Surrogate-model predictions for materials that may not exist

ML-r2SCAN meta-GGA run on La3NiAu3 (Imm2) finished: mean linear CTE at 300 K = 13 ×10⁻⁶ K⁻¹
ML-r2SCAN with HSE06 band edges run on ScAl3 on top of AlGaSb2 (110) (remark: this method failed a lab check) finished: electron injection barrier = 0.4 eV
ML-RPBE run on Co1 Pm1 (No. 63), (010)-oriented surface finished: RPBE ΔE_ads(*O) = -1.9 eV
ML-r2SCAN meta-GGA run on S4 Se3 Si1 Y8 (No. 166) finished: bulk modulus B = 85 GPa
ML-r2SCAN meta-GGA run on a-Ta2O5-MgO (46.2 mol% MgO, balance Ta2O5) (remark: a learned potential made the glass) finished: static dielectric constant = 17
ML-r2SCAN meta-GGA run on GaLuF6 (R-3) finished: m_e* = 0.6 m₀
ML-r2SCAN meta-GGA run on Cu2 Ge2 Ni9 Si6 (No. 162) finished: electrical resistivity at 300 K = 13 μΩ cm
ML-r2SCAN meta-GGA run on C4 Co1 Rh1 Si1 (No. 10) finished: bulk modulus B = 240 GPa
ML-HSE06, on the structure from r2SCAN+U run on Fe4 Mn1 O8 Pb1 (No. 4) finished: optical permittivity ε_opt = 5.0
ML-r2SCAN+rVV10 run on amorphous Ge45Ga15Te40 (remark: a learned potential made the glass) finished: formation energy = 0.0 eV/atom
ML-r2SCAN with HSE06's shift run on amorphous Si52Zr34B14 oxide (remark: a learned potential made the glass; this method failed a lab check) finished: estimated Tauc-plot optical bandgap = 5.8 eV
ML-r2SCAN meta-GGA run on Al7 Fe2 Ga7 Ta8 (No. 44), (112)-oriented surface finished: electron work function = 4.4 eV